Formula	Symmetry	System	Theory	Remark	Result
Ba2MgAs2	Cmc21	S on As's site, in the growth that favours it most	ML-r2SCAN+rVV10 with HSE06 band edges	further charges may be stable	formation energy with Fermi level in mid gap 0.39 eV
La$_{2}$SiO$_{5}$	C2/c	P$_\text{Si}$ center, at the defect's most favorable μ limit	ML-r2SCAN with HSE06 band edges	further charges may be stable	formation energy with Fermi level in mid gap -0.81 eV
SiS$_{2}$	P2$_{1}$/c	N$_\text{S}$ center, at the defect's most favorable μ limit	ML-r2SCAN with HSE06 band edges	further charges may be stable	formation energy with Fermi level in mid gap 1.73 eV
In1 O6 Sr2 Ta1	C2/m	Er atom occupying an In lattice site, under the most favorable growth conditions for the defect	ML-r2SCAN with HSE06 band edges	further charges may be stable	formation energy with Fermi level in mid gap 0.12 eV
ordered MgSe$_{0.2}$S$_{0.8}$	R3m	S$_\text{Mg}$ center, at the defect's most favorable μ limit	ML-r2SCAN+rVV10 with HSE06 band edges	further charges may be stable	formation energy with Fermi level in mid gap 2.75 eV
ordered SiSe$_{1.5}$S$_{0.5}$	Cm	N$_\text{S}$ center, at the defect's most favorable μ limit	ML-r2SCAN+rVV10 with HSE06 band edges	further charges may be stable	formation energy with Fermi level in mid gap 2.38 eV
ordered MgTe$_{0.5}$Se$_{0.5}$	R3m	Pt$_\text{Mg}$ center	an ML model of the study of a defect (r2SCAN+rVV10, against HSE06's band edges, with one trapped carrier's self-interaction removed)	further charges may be stable	defect's formation energy in mid-gap, under the growth that favours it 2.47 eV
ZrP$_{2}$S$_{6}$	P4$_{2}$/m	Se$_\text{P}$ center	an ML model of the study of a defect (r2SCAN, against HSE06's band edges, with one trapped carrier's self-interaction removed)	further charges may be stable	defect's formation energy in mid-gap, under the growth that favours it 1.44 eV
SrH2	Pnma	H vacancy, in the growth that favours it most	ML-r2SCAN with HSE06 band edges	further charges may be stable	formation energy with Fermi level in mid gap -0.35 eV
Ba$_{2}$SrAl$_{2}$P$_{4}$	C2/m	Pt$_\text{Al}$ center, at the defect's most favorable μ limit	ML-r2SCAN+rVV10 with HSE06 band edges	further charges may be stable	formation energy with Fermi level in mid gap 1.92 eV
PbCd$_{3}$Te$_{4}$	P$\bar{4}$3m	Be$_\text{i}$ center	an ML model of the study of a defect (r2SCAN+rVV10, against HSE06's band edges)	further charges may be stable	defect's formation energy in mid-gap, under the growth that favours it 1.64 eV
BaGe4O9	P321	interstitial H, in the growth that favours it most	ML-r2SCAN with HSE06 band edges	further charges may be stable	formation energy with Fermi level in mid gap 0.14 eV